LaLuTe₃ [P4/mmm, No. 123], (101)-oriented surface / an ML model of the study of adsorption in HSE06 (starting from r²SCAN's structures) / adsorption energy of H by HSE06: 0.23 eV
cubic VH₂(110)/rutile-type CoF₂(100) interface / ML-r²SCAN+rVV10 (remark: this method failed a lab check) / work of separation: 1.31 J/m²
CrFeIr₂ [Pmm2, No. 25] / ML-r2SCAN meta-GGA / plasma frequency: 4.13 eV
Ti3TaN4 [Pm-3m] / ML-r2SCAN meta-GGA / predicted band gap: 0.00 eV